trigonal Cd3O14Pb3TeV2 (P321, No. 150)
functional: ML-r²SCAN
high-frequency dielectric constant: 4.29

Gd2W2O9 (Pbcn)
functional: ML-HSE06
high-frequency dielectric constant: 4.29